Estimates for ideal, clean interfaces

* monoclinic ZrTe3(001)/hexagonal K3As(0001) stack: surrogate r2SCAN+rVV10 (remark: this method failed a lab check: work of separation) work of separation 0.57 J/m²